Surrogate-model predictions

compound & method & remark & work of separation [J/m²] \\
\hline
SrHfO$_{3}$(001)/AlGaAs$_{2}$(112) [zincblende (110)] & ML-estimated r2SCAN+rVV10 & - & 1.6 \\
Co$_{2}$AlSi$_{2}$(11$\bar{2}$0)/BaPd(010) & ML-estimated r2SCAN+rVV10 & - & 1.5 \\
LuPd(110)/LaLuO$_{3}$(001) & ML-estimated r2SCAN+rVV10 & this method failed a lab check: work of separation & 2.15 \\
Fm-3m ScSb(100) on P63/mmc YSF(10-10) & ML-estimated r2SCAN+rVV10 & this method failed a lab check: work of separation & 0.39 \\
ScSe(100)/CuInTe$_{2}$(103) & ML-estimated r2SCAN+rVV10 & this method failed a lab check: work of separation & 0.89 \\
TaN(10$\bar{1}$1) (P$\bar{6}$m2)/Sc$_{5}$Si$_{3}$(10$\bar{1}$0) & ML-estimated r2SCAN+rVV10 & - & 3.7 \\
P42/mnm IrO2(110) on Fm-3m Al(100) & ML-estimated r2SCAN+rVV10 & - & 3.98 \\
Pd$_{2}$Si(11$\bar{2}$1)/CoF$_{2}$(101) & ML-estimated r2SCAN+rVV10 & this method failed a lab check: work of separation & 0.92 \\
In(110)/Cu$_{3}$Ge(001) & ML-estimated r2SCAN+rVV10 & - & 1.69 \\
Ti$_{3}$O(10$\bar{1}$0)/PdGa(100) & ML-estimated r2SCAN+rVV10 & - & 3.33 \\
Sn(110)/TaB$_{2}$(0001) & ML-estimated r2SCAN+rVV10 & - & 3.13 \\
Sb(0001) on a PbF$_{2}$(111) (fluorite structure) substrate & ML-estimated r2SCAN+rVV10 & this method failed a lab check: a work of adhesion's change between two substrates & 0.31 \\
P63/mmc Lu(0001) on C2/m TaSb2(001) & ML-estimated r2SCAN+rVV10 & - & 3 \\
Cmcm VB(010) on P6/mmm ZrB2(10-11) & ML-estimated r2SCAN+rVV10 & - & 4.88 \\
VB$_{2}$(10$\bar{1}$2)/BaSnO$_{3}$(110) & ML-estimated r2SCAN+rVV10 & this method failed a lab check: work of separation & 3.02 \\
NbC(100)/Mg$_{2}$Sn(110) & ML-estimated r2SCAN+rVV10 & this method failed a lab check: work of separation & 1.06 \\
P63/mmc NiSb(10-10) on Fddd TiSi2(111) & ML-estimated r2SCAN+rVV10 & - & 1.71 \\
MnPd(001)/SnSe(010) (Cmcm) & ML-estimated r2SCAN+rVV10 & this method failed a lab check: work of separation & 1.75 \\
Ti$_{5}$Si$_{4}$(001)/LuNbO$_{4}$(110) & ML-estimated r2SCAN+rVV10 & this method failed a lab check: work of separation & 1.79 \\
NiAl(110) on NbN(110) (rock salt structure) & ML-estimated r2SCAN+rVV10 & this method has passed no lab check, and failed one on pairs that react & 2.82 \\
NbO(110)/Cu$_{3}$Sn(100) & ML-estimated r2SCAN+rVV10 & - & 1.52 \\
P4/mmm NbIr(100) on R-3 CaSnF6(11-20) & ML-estimated r2SCAN+rVV10 & this method failed a lab check: work of separation & 2.73 \\
C2/m TaSb2(20-1) on Pm-3n Nb3Au(100) & ML-estimated r2SCAN+rVV10 & - & 2.72 \\
BaZnOS(110)/BaTe$_{2}$(101) & ML-estimated r2SCAN+rVV10 & - & 1 \\
Tc(10$\bar{1}$1)/Co$_{2}$Si(100) & ML-estimated r2SCAN+rVV10 & - & 5.07 \\
CdCN$_{2}$(01$\bar{1}$2)/BaO$_{2}$(001) & ML-estimated r2SCAN+rVV10 & - & 0.5 \\
Fd-3m LiZn(111) on P4mm PbTiO3(100) & ML-estimated r2SCAN+rVV10 & this method failed a lab check: work of separation & 1.61 \\
Ta$_{2}$Si(112)/NiSi(001) & ML-estimated r2SCAN+rVV10 & - & 4.49 \\
NiSb(10$\bar{1}$1)/HfIr$_{3}$(100) & ML-estimated r2SCAN+rVV10 & - & 4.08 \\
Ibam V6Si5(010) on P2/c ScTaO4(010) & ML-estimated r2SCAN+rVV10 & this method failed a lab check: work of separation & 1.26 \\
Pm-3m ScRh3(100) on Fd-3m NdMg2(100) & ML-estimated r2SCAN+rVV10 & - & 3.85 \\
ZrSi$_{2}$(001)/SrTa$_{2}$O$_{6}$(100) & ML-estimated r2SCAN+rVV10 & this method failed a lab check: work of separation & 1.22 \\